1. trigonal MgAl$_2$C$_2$(0001)/cubic HfO$_2$(111) interface, coincidence cell 2: ML-r²SCAN+rVV10 (remark: this method failed a lab check) ideal work of separation (W$_{sep}$) 1.2 J m⁻²
2. KBeSbS$_3$ in #15, (1 1 $\bar{3}$) surface plane, from the bulk band edges: ML-r²SCAN+rVV10 valence band maximum below the vacuum level 5.3 eV
3. Mn$_2$BC in #12: ML-r²SCAN plasma frequency ω$_p$ 2.8 eV
4. La5YMg4 in P4/mmm, neutral La vacancy, La-rich: ML-r²SCAN formation energy E$_f$ 1.5 eV
5. AlSiCN in #156: ML-r²SCAN hole effective mass 1.1 m_0
6. Zr$_5$AlGe$_2$N in #15: ML-GGA-PBEsol intrinsic resistivity at 300 K 115 micro-ohm cm
7. crystalline Zr3Sc on amorphous ZrO2 with 4.5 O/nm² between them: ML-r²SCAN (remark: a learned potential made the glass) unrelaxed interfacial separation energy per unit area 4.0 J m⁻²
8. amorphous SiO$_2$–WO$_3$–B$_2$O$_3$ (73.5 mol% SiO$_2$, 18.4 mol% WO$_3$, 8.1 mol% B$_2$O$_3$): ML-r²SCAN+rVV10 (remark: a learned potential made the glass) mass per unit volume 3.0 g/cm^3
9. hexagonal CrSi$_2$(10$\bar{1}$0) grown on cubic ZnSe(110): ML-r²SCAN+rVV10 with HSE06 band edges valence band lineup (CrSi$_2$ measured from ZnSe) 1.2 eV
10. Au2InGa2 in P63/mmc: ML-PBEsol + SOC intrinsic resistivity at 300 K 14 micro-ohm cm
11. SrCuGe in P63/mmc, (11-20) surface: ML-r²SCAN E$_{vac}$ − E$_F$ 3.5 eV
12. Pd$_{13}$Al$_2$ in #2, (1 0 0) surface plane: ML-r²SCAN surface energy per unit area 1.6 J m⁻²
13. ZrSSe2 in P21/m: ML-HSE predicted band gap E$_g$ 1.3 eV
14. cubic SrTe(100) grown on cubic InP(111)B: ML-r²SCAN+rVV10 with HSE06 band edges valence band lineup (SrTe measured from InP) -0.3 eV
15. 1L BiOBr contacted by Os(0001): ML-r²SCAN+rVV10 with HSE06 band edges (remark: this method failed a lab check) n-SBH -0.4 eV
16. LaAl0.75Lu0.25O3/KTa0.5Sb0.5O3 on NaTa0.25Nb0.75O3(001): an ML model of a dielectric-dependent hybrid + SOC (remark: this method failed a lab check) conduction band lineup (KTa$_{0.5}$Sb$_{0.5}$O$_3$ measured from LaAl$_{0.75}$Lu$_{0.25}$O$_3$) -1.2 eV
17. CePaSe$_4$ in #123, (1 0 2) surface plane: an ML model of the study of adsorption in HSE06 (starting from r²SCAN's structures) ΔE$_{ads}$(CO) at the HSE06 level -0.5 eV
18. amorphous WO$_3$–Lu$_2$O$_3$ (71.8 mol% WO$_3$, 28.2 mol% Lu$_2$O$_3$): ML-r²SCAN+rVV10 (remark: a learned potential made the glass) Young's modulus 56 GPa
19. Nb3Au2 on β-Ga2O3(100): ML-r²SCAN with HSE06 band edges (remark: this method failed a lab check) n-SBH 0.3 eV
20. NiAu2AlO6 in C2/c: ML-r²SCAN+U formation energy per atom -1.1 eV/atom
21. Ce$_2$Co$_3$Ru in #166: ML-r²SCAN formation energy per atom -0.1 eV/atom
22. gadolinium oxyselenide in #139: ML-r²SCAN+U shear elastic modulus 41 GPa
23. amorphous Nb$_{0.9}$Zr$_{0.1}$O$_{2.45}$ gate dielectric on GaN: ML-r²SCAN with hybrid band edges (remark: a learned potential made the glass; this method failed a lab check) conduction band lineup (Nb$_{0.9}$Zr$_{0.1}$O$_{2.45}$ measured from GaN) 0.8 eV
24. amorphous MgO–Y$_2$O$_3$ (94.7 mol% MgO, 5.3 mol% Y$_2$O$_3$): an ML model of a learned potential density (d) 3.3 g/cm^3
25. Sc$_3$HfN$_3$ in #217: ML-r²SCAN formation energy per atom -1.8 eV/atom
26. amorphous HfO$_2$–PbO–SiO$_2$ (53 mol% HfO$_2$, 27 mol% PbO, 20 mol% SiO$_2$): ML-r²SCAN+rVV10 (remark: a learned potential made the glass) mass per unit volume 7.7 g/cm^3
27. C$_8$H$_{15}$NO$_6$ in #131: ML-HSE predicted band gap E$_g$ 6.0 eV
28. SrCaReAu in #38: ML-r²SCAN bulk elastic modulus 48 GPa
29. SrRuMoZn$_2$ in #119: ML-r²SCAN shear elastic modulus 30 GPa
30. Zn$_{0.9375}$Cd$_{0.0625}$S$_{0.1875}$Se$_{0.8125}$–In$_x$Ga$_{1-x}$P (x = 0.5) heterointerface, coherently strained to (110)-oriented In$_{0.875}$Al$_{0.125}$P: ML-HSE06 + SOC (remark: this method failed a lab check) conduction band lineup (In$_{0.5}$Ga$_{0.5}$P measured from Zn$_{0.9375}$Cd$_{0.0625}$S$_{0.1875}$Se$_{0.8125}$) 0.0 eV
31. Si0.15625Ge0.84375/Si on Ge(001): ML-HSE06 + SOC (remark: this method failed a lab check) valence band lineup (Si$_{0.15625}$Ge$_{0.84375}$ measured from Si) 0.4 eV
32. Ac$_2$BiSbTeSeO$_4$ in #14: ML-r²SCAN bulk elastic modulus 60 GPa